{"formula": "W alloyed with Li (T = 600 K)", "xc": "ML-DFT (r2SCAN)", "grain-boundary segregation free energy ΔG_seg [eV]": -0.83}
{"formula": "In in Pd at 600 K", "xc": "ML-DFT (r2SCAN)", "grain-boundary segregation free energy ΔG_seg [eV]": -0.10}
{"formula": "Au alloyed with Ir (T = 800 K)", "xc": "ML-DFT (r2SCAN)", "grain-boundary segregation free energy ΔG_seg [eV]": -0.06}
{"formula": "Cu alloyed with Fe (T = 500 K)", "xc": "ML-DFT (r2SCAN)", "grain-boundary segregation free energy ΔG_seg [eV]": -0.15}
{"formula": "Sn in Cu at 800 K", "xc": "ML-DFT (r2SCAN)", "grain-boundary segregation free energy ΔG_seg [eV]": -0.60}
{"formula": "Sb in Mo at 500 K", "xc": "ML-DFT (r2SCAN)", "grain-boundary segregation free energy ΔG_seg [eV]": -1.16}
{"formula": "Ti alloyed with Li (T = 900 K)", "xc": "ML-DFT (r2SCAN)", "grain-boundary segregation free energy ΔG_seg [eV]": -0.15}
{"formula": "Ta alloyed with Sb (T = 600 K)", "xc": "ML-DFT (r2SCAN)", "grain-boundary segregation free energy ΔG_seg [eV]": -0.72}
{"formula": "Cu alloyed with Au (T = 600 K)", "xc": "ML-DFT (r2SCAN)", "grain-boundary segregation free energy ΔG_seg [eV]": -0.33}
{"formula": "Rh alloyed with S (T = 800 K)", "xc": "ML-DFT (r2SCAN)", "grain-boundary segregation free energy ΔG_seg [eV]": -1.53}
{"formula": "Ti alloyed with K (T = 600 K)", "xc": "ML-DFT (r2SCAN)", "grain-boundary segregation free energy ΔG_seg [eV]": -0.52}
{"formula": "Cu alloyed with Y (T = 700 K)", "xc": "ML-DFT (r2SCAN)", "grain-boundary segregation free energy ΔG_seg [eV]": -1.42}
{"formula": "Se in Ti at 600 K", "xc": "ML-DFT (r2SCAN)", "grain-boundary segregation free energy ΔG_seg [eV]": -0.59}
{"formula": "O in Ni at 550 K", "xc": "ML-DFT (r2SCAN)", "grain-boundary segregation free energy ΔG_seg [eV]": -1.32}
{"formula": "Ir alloyed with Pt (T = 600 K)", "xc": "ML-DFT (r2SCAN)", "grain-boundary segregation free energy ΔG_seg [eV]": -0.32}
{"formula": "Cu alloyed with Sr (T = 400 K)", "xc": "ML-DFT (r2SCAN)", "grain-boundary segregation free energy ΔG_seg [eV]": -2.00}
{"formula": "Au alloyed with Sc (T = 650 K)", "xc": "ML-DFT (r2SCAN)", "grain-boundary segregation free energy ΔG_seg [eV]": -0.15}
{"formula": "Ir alloyed with Zr (T = 600 K)", "xc": "ML-DFT (r2SCAN)", "grain-boundary segregation free energy ΔG_seg [eV]": -0.77}
{"formula": "Ag alloyed with In (T = 450 K)", "xc": "ML-DFT (r2SCAN)", "grain-boundary segregation free energy ΔG_seg [eV]": -0.14}
{"formula": "Au alloyed with N (T = 700 K)", "xc": "ML-DFT (r2SCAN)", "grain-boundary segregation free energy ΔG_seg [eV]": -0.31}
{"formula": "W alloyed with N (T = 600 K)", "xc": "ML-DFT (r2SCAN)", "grain-boundary segregation free energy ΔG_seg [eV]": -2.84}
{"formula": "Ir alloyed with Li (T = 600 K)", "xc": "ML-DFT (r2SCAN)", "grain-boundary segregation free energy ΔG_seg [eV]": -0.37}
{"formula": "Cu alloyed with Au (T = 400 K)", "xc": "ML-DFT (r2SCAN)", "grain-boundary segregation free energy ΔG_seg [eV]": -0.34}
{"formula": "Ba in Pd at 550 K", "xc": "ML-DFT (r2SCAN)", "grain-boundary segregation free energy ΔG_seg [eV]": -1.45}